Surrogate-model predictions for known or invented materials (not simulated directly)

Calculations on Fm-3m MgO(100) deposited on Ibam Ba2ZnBi2(011) with ML-r2SCAN+rVV10 with HSE06 band edges yield a valence offset (film less substrate) of -3.52 eV.
Calculations on NbNi2 (space group I4/mmm, #139) with ML-DFT (r2SCAN) yield a plasma frequency of 4.45 eV.
With ML-DFT (r2SCAN), we obtain for the (001) surface of Ba4HfSi3O12 (space group I4mm, #107) a surface energy of 0.84 J/m2.
With ML-DFT (r2SCAN), we obtain for Mg3Cu6TeO14 (space group I222, #23) a static dielectric constant of 10.6.
Calculations on Mg7Cu17O24 (space group Pm) with ML-DFT (r2SCAN) yield a hole mass of 2.62 m_e.
Calculations on HgHf3O6 (space group R-3, #148) with ML-r2SCAN+U yield a shear modulus of 41.8 GPa.
With ML-r2SCAN+rVV10, we obtain for LaInO3(100) with a Sn(100) overlayer (remark: this method failed a lab check) a work of separation of 0.98 J/m².
Calculations on Pm-3m BaNbO3(110) on Ia-3 Lu2O3(110) with ML-r2SCAN+rVV10 with HSE06 band edges (remark: this method failed a lab check) yield an electron barrier of 1.46 eV.